Properties predicted by machine learning (not calculations):

As3 Ca2 Pd4 [I-4m2, no. 119], (114) surface by an ML model of the study of adsorption in HSE06+D4 (starting from r2SCAN's structures) => adsorption energy of O by HSE06+D4 0.22 eV
Cd2 P3 Rh3 Zr3 [R3m, no. 160], (01-15) surface by ML-r2SCAN => work function 4.06 eV
FrRbS [Pnnm] by ML-r2SCAN+rVV10 => mean lattice thermal conductivity with one isotope of each element at 300 K by the Boltzmann equation in r2SCAN 0.67 W/(m K)
O4 Rb2 Te1 [P-1, no. 2], (01-1) surface by ML-r2SCAN+rVV10 => ionization energy 5.47 eV
Ba1 Be2 P2 [P-3m1, no. 164] by ML-r2SCAN => electronic permittivity 9.4
BaF2(111) contacted by Ti3Al(0001), coincidence cell 2 by ML-r2SCAN+rVV10 with HSE06 band edges (remark: this method failed a lab check) => electron barrier 1.73 eV
Sr3BiN(110)/LiBr(110), coincidence cell 2 by ML-r2SCAN+rVV10 with HSE06 band edges => valence offset (film less substrate) 4.57 eV
Mg2 Na3 S6 Zr1 [P-1, no. 2] by ML-r2SCAN => hole mass 2.20 m_e
La4BiPSe2 [P2/m] by ML-r2SCAN+rVV10 => formation energy -1.93 eV per atom
Cr3 K1 Se5 [C2/m, no. 12] by ML-HSE06 => electronic permittivity 8.8
ReRh2Pt2 [I4/mmm], (112) surface by ML-r2SCAN => work function 5.18 eV
Fm-3m Au(111) on Pnma SrCO3(100) by ML-r2SCAN+rVV10 (remark: this method failed a lab check) => work of separation 0.53 J/m²
NaF(100) contacted by Pd(110) by ML-r2SCAN+rVV10 with HSE06 band edges (remark: this method failed a lab check) => electron barrier 3.81 eV
Br6 Fr1 Pa1 [C222, no. 21] by ML-r2SCAN+rVV10 => hole mass 2.74 m_e
Fe2 Ge1 La2 Si1 [P4mm, no. 99] by ML-HSE06 => predicted band gap 0.00 eV
β-Ga1.75In0.25O3/β-AlGaO3 interface, (001) orientation, at the in-plane lattice constant of β-Al0.25Ga1.75O3 by an ML model of a dielectric-dependent hybrid + SOC (remark: this method failed a lab check) => hole barrier from the first layer into the second 0.13 eV
Cu2 Hf1 Mg1 [P6_3/mmc, no. 194], Cu–Mg antisite pair, charge: 0 by ML-r2SCAN => energy to exchange two nearby atoms 0.98 eV
Pd1 Pt7 V4 [P-3m1, no. 164] by ML-PBEsol => phonon-limited resistivity at 300 K 33.9 μΩ cm
Ga2 Ni1 Rh1 Y1 [P4/nmm, no. 129] by ML-HSE06 => predicted band gap 0.00 eV
Ba1 In1 Ni1 O4 [Pmmn, no. 59] by ML-r2SCAN+U => hole mass 1.64 m_e
monolayer ZrNCl on RhTe2 by ML-r2SCAN+rVV10 with HSE06 band edges (remark: this method failed a lab check) => electron barrier 0.50 eV
Fe8 Gd1 Nb2 Ti1 [P4/mmm, no. 123] by ML-r2SCAN => plasma frequency 3.00 eV
R-3 MgTiO3(0001) on Fd-3m ZnGa2O4(111) by ML-r2SCAN+rVV10 (remark: this method failed a lab check) => work of separation 3.11 J/m²
Mg1 Na2 O6 Pt2 [C2/m, no. 12] by ML-r2SCAN => electron effective mass 1.74 electron masses
Br1 Cl1 O8 P2 Pb4 [P1, no. 1] by ML-r2SCAN => hole mass 1.80 m_e
Ag1 O3 V1 [Cm, no. 8], Si substituting for vanadium by an ML model of the study of a defect (r2SCAN, against HSE06's band edges) (remark: further charges may be stable) => defect's formation energy in mid-gap, under the growth that favours it 1.88 eV
GeSiAsS glass (atomic ratio Ge:Si:As:S = 16:8:13:63) by an ML model of a learned potential => density 2.41 g/cm³
β-In0.5Al1.5O3/β-Al0.25In0.25Ga1.5O3 interface, (−201) orientation, at the in-plane lattice constant of β-Ga2O3 by an ML model of a dielectric-dependent hybrid + SOC (remark: this method failed a lab check) => hole barrier from the first layer into the second -0.18 eV
Cu1 La1 Se2 [P2_1/c, no. 14], Gd substituting for Cu by ML-HSE06 (remark: further charges may be stable; 4f levels left out) => transition level above valence band (+1/0) 1.66 eV
Br3 I1 K2 Rb2 [P-1, no. 2] by ML-r2SCAN+rVV10 => formation energy -1.89 eV per atom
BaLaAgSe3 [Pnma], (001) surface, from the bulk band edges by ML-r2SCAN => ionization energy 3.50 eV
Ag1 B1 Cu1 Ga1 S4 [P222_1, no. 17] by ML-r2SCAN+rVV10 => formation energy -0.50 eV per atom